ML-RPBE gives the (110) surface of V3H8C3N2O2 in Fmm2 an O adsorption energy (RPBE) of -0.28 eV.

ML-r²SCAN gives the (100) face of Ca2ZnBi2 in #36 (from the bulk band edges) an E_vac − E_VBM of 3.62 eV.

ML-HSE06 predicts that Rh6Sn2C in #225 has an estimated energy gap of 0.00 eV.

ML-HSEsol gives Sn2TeS in Pm a total (electronic + ionic) dielectric constant of 53.2.

ML-r²SCAN+U gives Ac2MnTe4O12 in #67 an effective mass (holes) of 17.4 m0.

ML-r²SCAN+rVV10 with HSE06 band edges predicts that the Si2N2O(110)/Ir(001) interface has a ΦBn of 4.44 eV.

ML-HSE06 gives amorphous La0.53Al0.47O0.77N0.49 (remark: a learned potential made the glass) an estimated bandgap energy with band tails included of 3.39 eV.

ML-r²SCAN predicts that amorphous Mg45Al41Si14 oxide (remark: a learned potential made the glass) has an energy of formation (E_form) of -2.99 eV atom⁻¹.